Machine-learning estimates for possibly hypothetical materials (not first-principles results):

crystal & symmetry & case & theory & remark & result \\
\hline
BaWO4 & I41/a & Al on O's site & ML-HSE06 & further charges may be stable & ε(0/+1) − Ev 4.02 eV \\
ScNb2Sn & P63/mmc & - & ML-r2SCAN & - & plasma energy ħω_p 3.41 eV \\
perovskite-type Rh3ScB & - & (111) surface plane & ML-RPBE & - & H adsorption energy (RPBE) -0.73 eV \\
2L-LiTa2S4 & - & - & ML-r2SCAN+rVV10 & this method failed a lab check & interfacial work of separation 0.395 J m⁻² \\
Mn2SbAs3 & P-3m1 & (0001) surface & ML-r2SCAN & - & surface energy 0.49 J m⁻² \\
Sb(0001)/Rb2HgO2(001) interface & - & - & ML-r2SCAN+rVV10 with HSE06 band edges & this method failed a lab check & n-type barrier height 2.60 eV \\
monoclinic Ca2BaO3 & P2_1/m & - & ML-r2SCAN & - & formation energy -3.00 eV/atom \\
Y4Al2N5 & R3m & - & ML-r2SCAN & - & bulk resistivity at room temperature 35.1 uOhm cm \\
amorphous Ta80Si17Ti3 oxide & - & - & ML-r2SCAN & a learned potential made the glass & estimated bandgap energy with band tails included 3.63 eV \\
orthorhombic ZnC4N6 (zinc dicyanamide) & Pnma & (210) surface plane, from the bulk band edges & ML-r2SCAN+rVV10 & - & ionisation energy 7.51 eV \\
monoclinic GaScBSb & Cm & (010) surface plane & an ML model of the study of adsorption in HSE06 (starting from r2SCAN's structures) & - & HSE06-calculated hydrogen adsorption energy ΔE_H -0.53 eV \\
hexagonal C (carbon) & P6_3/mmc & dilute substitutional F atom & ML-r2SCAN+rVV10 & - & solution energy referenced to the solute's elemental chemical potential 4.60 eV \\